# Learned estimates of DFT results for materials that may not exist

Rb2Pb3Br8 [R-3m] by ML-r2SCAN+rVV10 → cell volume per atom 39.5 Å3/atom
CrMnAs [F$\bar{4}$3m] by ML-r2SCAN+rVV10 → cell volume per atom 16.4 Å3/atom
Li$_3$Cu$_2$Ru$_4$Cl$_3$O$_{23}$ [R$\bar{3}$m] by ML-r2SCAN meta-GGA → cell volume per atom 12.1 Å3/atom
Cs$_2$Ag$_2$I$_3$F$_3$ [Pmmm] by ML-r2SCAN meta-GGA → cell volume per atom 29.9 Å3/atom
Sr$_2$PtZr$_6$ [Amm2] by ML-r2SCAN meta-GGA → cell volume per atom 26.7 Å3/atom
Ta$_3$FeCa$_4$ [Pm] by ML-r2SCAN meta-GGA → cell volume per atom 27.4 Å3/atom
Na$_2$Cd$_2$Se$_3$ [R$\bar{3}$m] by ML-r2SCAN meta-GGA → cell volume per atom 24.7 Å3/atom
Sc$_6$Ti$_3$Ga$_4$Sn$_2$Pd$_9$ [P$\bar{3}$m1] by ML-r2SCAN meta-GGA → cell volume per atom 17.3 Å3/atom
MgSc3Be [Pm-3m] by ML-r2SCAN+rVV10 → cell volume per atom 22.0 Å3/atom
Sr$_2$Rh$_3$P$_3$ [Pmmn] by ML-r2SCAN meta-GGA → cell volume per atom 18.7 Å3/atom
Ho$_2$Ir$_3$Si$_5$ [P4/mnc] by ML-r2SCAN meta-GGA → cell volume per atom 16.3 Å3/atom
Ni$_{14}$Sn$_3$Ge$_{48}$Pd$_7$ [Pm$\bar{3}$] by ML-r2SCAN meta-GGA → cell volume per atom 16.9 Å3/atom